Surrogate-model predictions

compound  theory  remark  work of separation [J m-2]
CrB-type NiB(010)/cubic PbS(110) stack  ML-r2SCAN+rVV10  this method failed a lab check: work of separation  1.12
cubic MgPd(111)/L10 NbIr(101) stack  ML-r2SCAN+rVV10  -  3.26
cubic RuAl(110)/cubic ZnGa2O4(110) stack  ML-r2SCAN+rVV10  this method failed a lab check: work of separation  1.75
η′-Cu6Sn5(100)/cubic ScAl3(110) stack  ML-r2SCAN+rVV10  -  2.26
I41/a SrMoO4(001) on Fm-3m TbN(100)  ML-r2SCAN+rVV10  -  0.91
cubic BaMoO3(111)/bcc Na(110) stack  ML-r2SCAN+rVV10  -  0.96
tetragonal Zr3Te(110)/tetragonal LaCuOS(001) stack  ML-r2SCAN+rVV10  this method failed a lab check: work of separation  3.31
cubic Ni3Ge(100)/bcc Cr(100) stack  ML-r2SCAN+rVV10  -  4.52
R-3m Ti5Al2C3(0001) on Fd-3m SrPd2(110)  ML-r2SCAN+rVV10  -  3.39
hexagonal Ta2GaC(0001)/orthorhombic CoB(110) stack  ML-r2SCAN+rVV10  -  5.36
fcc Pt(111)/rhombohedral SrSn2As2(0001) stack  ML-r2SCAN+rVV10  -  2.17
Ag(001) on NbB(010) (CrB structure)  ML-r2SCAN+rVV10  this method has passed no lab check, and failed one on pairs that react  2.76
orthorhombic K2PtS2(011)/rhombohedral KYS2(0001) stack  ML-r2SCAN+rVV10  -  0.51
tetragonal TaAs(001)/orthorhombic PdSi(111) stack  ML-r2SCAN+rVV10  -  4.22
R-3m NaRhO2(10-14) on I4/mmm Sr2TiO4(001)  ML-r2SCAN+rVV10  -  0.96
orthorhombic PtSi(100)/tetragonal Ti2N(110) stack  ML-r2SCAN+rVV10  -  4.63
orthorhombic W2C(101)/trigonal ZrTe2(0001) stack  ML-r2SCAN+rVV10  -  1.76
tetragonal RbN3(101)/tetragonal LuVO4(110) stack  ML-r2SCAN+rVV10  -  0.61
I4/mcm CsN3(110) on P63/mmc GaS(0001)  ML-r2SCAN+rVV10  -  0.02
monoclinic Pd5B2(100)/rhombohedral NaNO3(10-11) stack  ML-r2SCAN+rVV10  this method failed a lab check: work of separation  0.63
I4/mmm Pt2Si(112) on Fm-3m Ag(111)  ML-r2SCAN+rVV10  -  2.4
bcc Na(100)/B2 TbMg(100) stack  ML-r2SCAN+rVV10  -  0.88